{"formula": "K2Ni(SeO3)2", "sg": "C2/m", "xc": "ML-r2SCAN+U and HSE06", "ionic dielectric constant": 4.47}
{"formula": "La2BeThO6", "sg": "P2_1/c", "xc": "ML-r²SCAN", "ionic dielectric constant": 24.3}
{"formula": "V3Cd2Fe6Bi7O36", "sg": "C2/c", "xc": "ML-PBEsol+U", "ionic dielectric constant": 20.1}
{"formula": "Sr5(PO4)3Br", "sg": "P63/m", "xc": "ML-r²SCAN", "ionic dielectric constant": 6.7}